Estimates, from a fitted model

Table. ML-estimated atomic volume Ω [Å³].
HfTa2Ge: 17.93
AlNa2SO4F3: 11.66
Lu<sub>3</sub>TiPt<sub>5</sub>Pb: 18.74
La3SmAs3: 27.3
Cs<sub>2</sub>FeHC<sub>6</sub>N<sub>6</sub>: 18.34
PrAgS2: 22.4
Cs<sub>3</sub>Zr<sub>3</sub>O<sub>4</sub>I<sub>4</sub>: 28.1
SmCuMo2N8: 13.53